Machine-learning estimates, not calculations

Compound	Functional	Remark	Work of separation [J/m²]
Sr2Ru3O10 (10-1) with a TiIr3 (100) overlayer	estimated r2SCAN+rVV10	-	4.92
Sr3As4 (010) with a HfSi2 (001) overlayer	estimated r2SCAN+rVV10	this method failed a lab check: work of separation	1.2
Pnma BaI2(100) on P21/m TiS3(101)	estimated r2SCAN+rVV10	-	0.27
AlGaN2 (010) [wurtzite (10-10)] with a PrH2 (110) overlayer	estimated r2SCAN+rVV10	this method failed a lab check: work of separation	1.66